ML-DFT-r2SCAN predicts that Pt4CuY5 (P4/mmm) has an estimated band gap of 0.0 eV.

ML-r2SCAN+rVV10 on a learned potential's paths predicts that silver vacancy diffusion in Ga2SiAg8S9 (Cmc21) (ion charge: 2, path: the easiest) has a migration barrier of 0.3 eV.

ML-DFT-HSE06 gives Ni on Lu's site in Lu2Si2O7 (C2/m) (remark: further charges may be stable) a transition level above valence band (0/-1) of 0.9 eV.

an ML model of a learned potential gives a-Si-Ti-O-N (cation ratio Si:Ti = 91:9, N/(N+O) = 0.14) a density of 2.4 g/cm³.

ML-r2SCAN+rVV10 with HSE06 band edges predicts that Mn3Ga(112)/KNdTe2(0001) (remark: this method failed a lab check; 4f levels left out) has an electron barrier of 1.8 eV.

ML-DFT-r2SCAN gives a (10-1) slab of Sr5B2Si3O14 (C2/c) (from the bulk band edges) an ionization energy of 6.1 eV.

ML-r2SCAN+rVV10 gives AgBr(100) deposited on GaP(111)B (remark: this method failed a lab check) a work of separation of 0.9 J/m².

ML-RPBE predicts that the (331) surface of MnCuSb (F-43m) has an adsorption energy of H by RPBE of -0.1 eV.